| Crystal | Functional | Ideal work of separation (unrelaxed) [J/m^2] |
|---|---|---|
| monolayer MoSe₂ supported on Cd(0001) | ML-r2SCAN+rVV10 | 0.47 |
| monolayer GeSe on Pd(110) | ML-r2SCAN+rVV10 | 3.49 |
| monolayer SnS₂ supported on Y(0001) | ML-r2SCAN+rVV10 | 8.66 |
| monolayer Bi₂Se₃ supported on Rh(110) | ML-r2SCAN+rVV10 | 3.55 |
| monolayer TiS₃ supported on WSi₂(110) | ML-r2SCAN+rVV10 | 1.90 |
| monolayer PtTe₂ supported on As(011̄2) | ML-r2SCAN+rVV10 | 0.38 |
| monolayer MoSe₂ supported on NiAl(110) | ML-r2SCAN+rVV10 | 0.74 |
| monolayer phosphorene supported on 1T-TaSe₂ | ML-r2SCAN+rVV10 | 0.30 |
| monolayer ZrS3 on NbN(100) | ML-r2SCAN+rVV10 | 2.65 |
| monolayer GaS supported on NbN(100) | ML-r2SCAN+rVV10 | 1.12 |
| monolayer antimonene supported on NiSi₂(111) | ML-r2SCAN+rVV10 | 0.79 |
| monolayer GeS supported on In(001) | ML-r2SCAN+rVV10 | 0.46 |
| monolayer GaTe supported on Rh(111) | ML-r2SCAN+rVV10 | 1.46 |
| monolayer BiOCl supported on Pd(111) | ML-r2SCAN+rVV10 | 0.61 |
| monolayer HfSe₂ supported on TaSe₂ | ML-r2SCAN+rVV10 | 0.26 |
| monolayer SnSe supported on ZrSiSe | ML-r2SCAN+rVV10 | 0.38 |
| monolayer MoSi₂N₄ supported on Ag(110) | ML-r2SCAN+rVV10 | 0.43 |
| monolayer SnS supported on AuIn₂(111) | ML-r2SCAN+rVV10 | 0.59 |
| monolayer HfS2 on ZrSiSe | ML-r2SCAN+rVV10 | 0.25 |
| monolayer ZrS2 on Tl(0001) | ML-r2SCAN+rVV10 | 0.64 |
| monolayer MoSi₂N₄ supported on Os(0001) | ML-r2SCAN+rVV10 | 0.45 |
| monolayer MoSe₂ supported on Bi(0001) | ML-r2SCAN+rVV10 | 0.29 |
| monolayer Bi2Se3 on Ir(100) | ML-r2SCAN+rVV10 | 3.34 |
| monolayer ZrS3 on Pt(100) | ML-r2SCAN+rVV10 | 2.35 |